Estimates for ideal, clean interfaces

According to ML-predicted r2SCAN+rVV10, P213 RhSi(100) on Fm-3m SrS(100) (remark: this method failed a lab check: work of separation) has a separation work of 0.79 J/m2.